Surrogate-model predictions

estimated HSE06 hybrid DFT gives a nearest-neighbor Al$_{\mathrm{Hf}}$–Cu$_{\mathrm{i}}$ pair in polar orthorhombic HfO$_{2}$ [No. 29] an E$_{bind}$ for E$_{F}$ at midgap (positive means attraction) of 0.96 eV.
ML-estimated HSE06 hybrid DFT gives a nearest-neighbor Re$_{\mathrm{Ga}}$–H$_{\mathrm{i}}$ pair in β-Ga$_{2}$O$_{3}$ an E$_{bind}$ for Re$_{\mathrm{Ga}}^{2+}$ + H$_{\mathrm{i}}^{+}$ → (Re$_{\mathrm{Ga}}$-H$_{\mathrm{i}}$)$^{3+}$ (positive means attraction) of -0.7 eV.
ML-estimated r2SCAN meta-GGA gives vacancy-assisted diffusion of substitutional oxygen on titanium sites in rock-salt TiN [No. 225] a migration barrier of 4.23 eV.
estimated r2SCAN meta-GGA predicts that vacancy-assisted diffusion of substitutional chromium on carbon sites in diamond-cubic C [No. 227] (2+ charge state) has a migration barrier of 8.67 eV.
estimated HSE06 hybrid DFT predicts that I on C's site next to Pt on C's site in 3C-SiC [F-43m] has an E$_{bind}$ for neutral pair from neutral constituents (positive means attraction) of 1.84 eV.
estimated HSE06 hybrid DFT gives a nearest-neighbor P$_{\mathrm{As}}$–H$_{\mathrm{i}}$ pair in cubic BAs (remark: shallow levels aren't counted) an acceptor ionization energy (0/-) of 1.07 eV.
ML-r2SCAN meta-GGA predicts that chromium interstitial migration in zinc-blende BN [No. 216] (neutral charge state) has a migration barrier of 2.08 eV.
ML-predicted HSE06 hybrid DFT predicts that a nearest-neighbor Ca$_{\mathrm{In}}$–Sn$_{\mathrm{In}}$ pair in InGaZnO$_{4}$ [No. 10] (chemically ordered alloy) (remark: shallow levels aren't counted) has a (+/0) CTL above the VBM of 0.14 eV.
ML-estimated r2SCAN meta-GGA predicts that silicon interstitial migration in zinc-blende GaAs [No. 216] (4+ charge state) has a migration barrier of 1.63 eV.
ML-predicted HSE06 hybrid DFT gives a nearest-neighbor Sn$_{\mathrm{Si}}$–Ti$_{\mathrm{Si}}$ pair in beta-Si$_{3}$N$_{4}$ (remark: shallow levels aren't counted) a (-/2-) CTL above the VBM of 4.51 eV.
ML-HSE06 hybrid DFT predicts that a nearest-neighbor S$_{\mathrm{O}}$–Va$_{\mathrm{Zr}}$ pair in monoclinic ZrO$_{2}$ has an E$_{bind}$ for S$_{\mathrm{O}}^{0}$ + Va$_{\mathrm{Zr}}^{2-}$ → (S$_{\mathrm{O}}$-Va$_{\mathrm{Zr}}$)$^{2-}$ (positive means attraction) of 4.08 eV.
ML-estimated HSE06 hybrid DFT gives a nearest-neighbor N$_{\mathrm{O}}$–Y$_{\mathrm{Al}}$ pair in θ-Al$_{2}$O$_{3}$ [No. 12] an E$_{bind}$ for N$_{\mathrm{O}}^{0}$ + Y$_{\mathrm{Al}}^{0}$ → (N$_{\mathrm{O}}$-Y$_{\mathrm{Al}}$)$^{0}$ (positive means attraction) of -0.07 eV.
ML-predicted r2SCAN meta-GGA gives calcium interstitial migration in rhombohedral LiTaO$_{3}$ [No. 161] (2+ charge state) a migration barrier of 2.1 eV.
surrogate HSE06 hybrid DFT predicts that a nearest-neighbor Te$_{\mathrm{As}}$–Na$_{\mathrm{i}}$ pair in zinc-blende AlAs (remark: shallow levels aren't counted) has a (2+/0) CTL above the VBM of 1.93 eV.
ML-estimated HSE06 hybrid DFT gives a nearest-neighbor Te$_{\mathrm{N}}$–Va$_{\mathrm{O}}$ pair in Si$_{2}$N$_{2}$O [No. 36] (remark: shallow levels aren't counted) a (-/2-) CTL above the VBM of 6.3 eV.
ML-HSE06 hybrid DFT gives bismuth interstitial migration in rock-salt MgO [No. 225] (3+ charge state) a migration barrier of 2.2 eV.
ML-predicted HSE06 hybrid DFT predicts that a nearest-neighbor P$_{\mathrm{Zr}}$–Va$_{\mathrm{O}}$ pair in HfZrO$_{4}$ [No. 7] (chemically ordered alloy) (remark: shallow levels aren't counted) has a (3+/+) CTL above the VBM of 3.74 eV.
ML-estimated HSE06 hybrid DFT predicts that the complex formed by tantalum at the aluminum position and interstitial vanadium in w-AlN (remark: shallow levels aren't counted) has a (0/-) CTL below the CBM of 0.69 eV.
estimated HSE06 hybrid DFT predicts that a nearest-neighbor Ag$_{\mathrm{Ti}}$–La$_{\mathrm{Ti}}$ pair in anatase TiO$_{2}$ has an E$_{bind}$ for Ag$_{\mathrm{Ti}}^{0}$ + La$_{\mathrm{Ti}}^{-}$ → (Ag$_{\mathrm{Ti}}$-La$_{\mathrm{Ti}}$)$^{-}$ (positive means attraction) of 0.45 eV.
ML-estimated HSE06 hybrid DFT predicts that a nearest-neighbor Sr$_{\mathrm{Si}}$–Y$_{\mathrm{Hf}}$ pair in hafnon (HfSiO$_{4}$) has an E$_{bind}$ for Sr$_{\mathrm{Si}}^{2-}$ + Y$_{\mathrm{Hf}}^{-}$ → (Sr$_{\mathrm{Si}}$-Y$_{\mathrm{Hf}}$)$^{3-}$ (positive means attraction) of -0.64 eV.
ML-HSE06 hybrid DFT gives a nearest-neighbor Lu$_{\mathrm{Si}}$–Li$_{\mathrm{i}}$ pair in quartz (SiO$_{2}$) [No. 154] (remark: shallow levels aren't counted) a (0/2-) CTL above the VBM of 7.43 eV.
ML-estimated HSE06 hybrid DFT predicts that a nearest-neighbor Ca$_{\mathrm{Ge}}$–F$_{\mathrm{i}}$ pair in diamond-cubic Ge [No. 227] has an E$_{bind}$ for Ca$_{\mathrm{Ge}}^{0}$ + F$_{\mathrm{i}}^{-}$ → (Ca$_{\mathrm{Ge}}$-F$_{\mathrm{i}}$)$^{-}$ (positive means attraction) of 1.17 eV.
ML-predicted HSE06 hybrid DFT predicts that the complex formed by interstitial copper and interstitial vanadium in Si-I (remark: shallow levels aren't counted) has a (2+/+) CTL above the VBM of 0.48 eV.
estimated HSE06 hybrid DFT predicts that a nearest-neighbor Fe$_{\mathrm{Ga}}$–O$_{\mathrm{i}}$ pair in wurtzite GaN has an E$_{bind}$ for Fe$_{\mathrm{Ga}}^{0}$ + O$_{\mathrm{i}}^{+}$ → (Fe$_{\mathrm{Ga}}$-O$_{\mathrm{i}}$)$^{+}$ (positive means attraction) of 0.45 eV.
ML-predicted HSE06 hybrid DFT gives a nearest-neighbor Cr$_{\mathrm{i}}$–Zn$_{\mathrm{i}}$ pair in wurtzite ZnO an E$_{bind}$ for neutral pair from neutral constituents (positive means attraction) of 0.83 eV.
surrogate r2SCAN meta-GGA gives vacancy-assisted diffusion of substitutional rhenium on titanium sites in C54 TiSi$_{2}$ [No. 70] a migration barrier of 4.7 eV.
ML-estimated HSE06 hybrid DFT gives the complex formed by interstitial manganese and interstitial vanadium in cubic In$_{2}$O$_{3}$ (remark: shallow levels aren't counted) a (5+/4+) CTL above the VBM of 1.19 eV.
surrogate r2SCAN meta-GGA predicts that silicon interstitial migration in zinc-blende ZnSe [No. 216] (2- charge state) has a migration barrier of 0.97 eV.
ML-predicted HSE06 hybrid DFT predicts that a nearest-neighbor As$_{\mathrm{La}}$–C$_{\mathrm{La}}$ pair in hexagonal La$_{2}$O$_{3}$ (remark: shallow levels aren't counted) has a (3-/5-) CTL above the VBM of 4.34 eV.
ML-estimated HSE06 hybrid DFT gives a nearest-neighbor C$_{\mathrm{F}}$–Cl$_{\mathrm{F}}$ pair in α-CaF$_{2}$ an E$_{bind}$ for C$_{\mathrm{F}}^{2-}$ + Cl$_{\mathrm{F}}^{0}$ → (C$_{\mathrm{F}}$-Cl$_{\mathrm{F}}$)$^{2-}$ (positive means attraction) of 0.6 eV.
ML-predicted HSE06 hybrid DFT gives a nearest-neighbor Ge$_{\mathrm{Cu}}$–P$_{\mathrm{Cu}}$ pair in cuprite Cu$_{2}$O an E$_{bind}$ for Ge$_{\mathrm{Cu}}^{-}$ + P$_{\mathrm{Cu}}^{0}$ → (Ge$_{\mathrm{Cu}}$-P$_{\mathrm{Cu}}$)$^{-}$ (positive means attraction) of 0.31 eV.
ML-r2SCAN meta-GGA gives hydrogen interstitial migration in rhombohedral LaAlO$_{3}$ [No. 167] (1+ charge state) a migration barrier of 0.48 eV.